Formula & Symmetry & System & Method & Remark & Result \\
\hline
BiGa13As12 & R3 & (11-20) surface plane & ML-r²SCAN & - & surface energy 0.6 J/m² \\
Tl2TeS2 & R3m & Te on Tl's site & ML-r2SCAN+rVV10 with HSE06 band edges & further charges may be stable & transition level above valence band (+1/0) 0.9 eV \\
AgYSrTe3 & Cmcm & Li incorporated on the Sr sublattice & ML-r2SCAN+rVV10 with HSE06 band edges & further charges may be stable & transition level above valence band (0/-1) 0.0 eV \\
junction between GaAsSb (Sb content 6.25%) and AlGaAs (Al content 31.25%) on GaAs(001) & - & - & ML-HSE06 + spin-orbit coupling & this method failed a lab check & electron barrier from the first layer into the second 0.3 eV \\
Ga4Ca & I4/mmm & (001) surface plane & ML-r2SCAN+rVV10 & - & work function 3.5 eV \\
a-Nb46In28As26 & - & - & ML-r2SCAN+rVV10 & a learned potential made the glass & density 7.5 g/cm³ \\
MoMg2 & P-31m & (2-1-12) surface plane & ML-r²SCAN & - & work function 3.7 eV \\
calcium orthotellurate (Ca3TeO6) & R-3 & calculated at 300 K & ML-r²SCAN & - & isotopically pure lattice thermal conductivity 9 W/(m K) \\
Pd3Si & Pnma & neutral Pd vacancy, Pd-rich & ML-r²SCAN & - & formation energy 1.5 eV \\
As (0001) contact to 1L-GaS & - & - & ML-r2SCAN+rVV10 & - & unrelaxed work of separation 0.2 J/m² \\
Ca3GdSb3 & Cc & - & ML-r²SCAN & - & hole mass 0.3 m_e \\
Mg2BaO3 & Cmcm & - & ML-r2SCAN+rVV10 & without LO-TO splitting & highest zone-center phonon frequency 667 cm⁻¹ \\
amorphous La73Si17Sr10 oxide & - & - & ML-r²SCAN & a learned potential made the glass & formation energy -3.4 eV/atom \\
P63/mmc Ta4AlC3(0001) on Fm-3m Pd(100) & - & - & ML-r2SCAN+rVV10 & this method failed a lab check & work of separation 5.6 J/m² \\
monoclinic MoO2 (10-1)/hexagonal Zr5Al3C (10-11) junction, fit 3 & - & - & ML-r2SCAN+rVV10 & this method failed a lab check & work of separation 3.1 J/m² \\
InP/Al0.625Ga0.375As0.5Sb0.5 on InP(001) & - & - & ML-HSE06 + spin-orbit coupling & this method failed a lab check & electron barrier from the first layer into the second 0.7 eV \\